Learned estimates of DFT results (not calculations):

compound; space group; system; functional; formation energy [eV]
LaIn2GaN4; I-42m; neutral N monovacancy, in the nitrogen-rich limit; ML-r2SCAN; 1.02
Ca2Rb6Sb; P-3m1; neutral Ca monovacancy, in the calcium-rich limit; ML-r2SCAN; 0.63